A fitted model's guesses for materials that may not exist (not simulated directly).

With ML-r2SCAN+rVV10, we obtain for glassy indium calcium niobium oxynitride (Ca/(In+Ca+Nb) = 0.23, Nb/(In+Ca+Nb) = 0.1, N/(N+O) = 0.16) (remark: a learned potential made the glass) an elastic modulus of 95 GPa.

With ML-r2SCAN, we obtain for the (110) surface of Rb2AcF5 in Cmcm a surface energy per unit area of 0.26 J/m^2.

Calculations on a neutral Te vacancy in CuHg3Te4 in P-43m (Te-rich) with ML-r2SCAN+rVV10 yield an energy of formation of 1.08 eV.

With ML-HSE06+SOC, we obtain for the In0.125Ga0.875As/Al0.625Ga0.375As0.875Sb0.125 heterojunction on Si0.75Ge0.25(110) (remark: this method failed a lab check) a CBO (Al0.625Ga0.375As0.875Sb0.125 − In0.125Ga0.875As) of -0.03 eV.

With ML-r2SCAN+rVV10, we obtain for glassy Si0.72Ca0.16P0.12O1.9 (remark: a learned potential made the glass) an elastic modulus of 61 GPa.

Calculations on Sc3Si5 on top of In2AsP(110) with ML-r2SCAN yield a γ_int of 0.14 J/m^2.

With ML-r2SCAN+rVV10 with HSE06 band edges, we obtain for a Bi(0001) contact to 1L-BiOBr (remark: this method failed a lab check) an n-type barrier height of -0.30 eV.

With ML-r2SCAN, we obtain for the Re3Bi/a-Al2O3 interface (remark: a learned potential made the glass; this method failed a lab check) a Φ_m,eff of 4.39 eV.